{"formula": "monoclinic HfGe2O6", "sg": "C2/c", "case": "F on the O site, in the growth environment that most promotes this defect", "xc": "ML-r2SCAN with HSE06 band edges", "remark": "further charges may be stable", "defect formation energy E^f for a mid-gap Fermi level [eV]": 0.23}
{"formula": "ZnBe2N2", "sg": "P-3m1", "case": "(10-10) surface, from the bulk band edges", "xc": "ML-r²SCAN", "ionisation energy [eV]": 4.55}
{"formula": "monoclinic Cs2RbAl2Ta3O12", "sg": "C2/m", "xc": "ML-r2SCAN+rVV10", "bulk modulus B0 [GPa]": 63}
{"formula": "monoclinic Ca3Fe3(AsO4)4", "sg": "P21/c", "xc": "ML-r2SCAN+U", "ΔHf [eV atom⁻¹]": -2.06}
{"formula": "tetragonal Dy5Y4Se", "sg": "I4/m", "xc": "ML-r²SCAN", "remark": "4f levels left out", "predicted bandgap [eV]": 0.00}
{"formula": "monoclinic KNaAuBi", "sg": "P21/m", "case": "(001) face", "xc": "ML-r²SCAN", "surface energy per unit area [J/m²]": 0.24}
{"formula": "monoclinic CuAlCr4Se8", "sg": "P21", "xc": "ML-r2SCAN and HSE06", "electronic contribution to the dielectric constant": 9.5}
{"formula": "InSiTe3", "sg": "P-31m", "case": "O on Te's site, in the growth that favours it most", "xc": "ML-r2SCAN+rVV10 with HSE06 band edges", "remark": "further charges may be stable", "defect formation energy E^f for a mid-gap Fermi level [eV]": 2.27}
{"formula": "TaFePt2", "sg": "Pmmn", "case": "neutral Fe vacancy, Fe-rich", "xc": "ML-r²SCAN", "defect formation enthalpy ΔHf [eV]": 1.15}
{"formula": "orthorhombic Rb2Te3", "sg": "Pnma", "case": "Sb on the Te site", "xc": "ML-HSE", "remark": "further charges may be stable", "E(0/1-) - E_VBM [eV]": 1.02}
{"formula": "tetragonal SrMg2PdGa", "sg": "I4mm", "xc": "ML-r²SCAN", "bare plasma frequency ωpl [eV]": 5.36}
{"formula": "triclinic Tl8Mo3O20(SeO4)", "sg": "P1", "xc": "ML-r2SCAN and r2SCAN+rVV10", "electronic contribution to the dielectric constant": 4.92}
{"formula": "rock-salt sodium iodide (100) covered by cubic LaZn(100)", "xc": "ML-r2SCAN+rVV10 with HSE06 band edges", "remark": "this method failed a lab check", "Schottky barrier Φn [eV]": 0.96}
{"formula": "Y5SiTe4", "sg": "C2/m", "case": "(100) surface", "xc": "ML-r2SCAN+rVV10", "surface energy per unit area [J/m²]": 0.65}
{"formula": "Zn3In3Ni6Ir3Rh", "sg": "Pmm2", "xc": "ML-r²SCAN", "remark": "without LO-TO splitting", "highest-frequency Γ mode without LO–TO splitting [1/cm]": 261}
{"formula": "trigonal NaC3", "sg": "P-3m1", "case": "(01-11) face", "xc": "ML-r2SCAN+rVV10", "WF [eV]": 2.82}
{"formula": "Ba2SrMgTe2S3", "sg": "P21/m", "xc": "ML-r²SCAN", "elastic shear modulus [GPa]": 17.0}
{"formula": "amorphous silicon-selenium-sulfur (26 at.% Si, 62 at.% Se and 12 at.% S)", "xc": "ML-r2SCAN with HSE06's shift", "remark": "a learned potential made the glass; this method failed a lab check", "predicted Tauc band gap [eV]": 2.24}
{"formula": "tetragonal ordered P0.5Sb0.5Si", "sg": "I-42d", "xc": "ML-r2SCAN+rVV10", "elastic shear modulus [GPa]": 35.2}
{"formula": "amorphous SiO2/HfO2 with an oxide layer of 50% Li and 50% V", "xc": "ML-r²SCAN", "remark": "a learned potential made the glass; this method failed a lab check; the HfO2 is largely crystalline", "ΔVth [V]": -0.723}
{"formula": "Sc4MnNbZnCrO12", "sg": "P-1", "xc": "ML-r2SCAN+U", "remark": "without LO-TO splitting", "highest-frequency Γ mode without LO–TO splitting [1/cm]": 710}
{"formula": "SiO2/HfO2 (amorphous, oxide dipole layer with Ga/Nd = 75/25)", "xc": "ML-r²SCAN", "remark": "a learned potential made the glass; this method failed a lab check; the HfO2 is largely crystalline", "ΔVth [V]": -0.122}
{"formula": "triclinic C16H15NO2S", "sg": "P-1", "case": "(02-1) face, from the bulk band edges", "xc": "ML-r²SCAN", "ionisation energy [eV]": 5.45}
{"formula": "triclinic Pt8Cu7Sn3", "sg": "P-1", "case": "(011) face", "xc": "ML-RPBE", "adsorption energy of atomic hydrogen at the GGA-RPBE level [eV]": -0.37}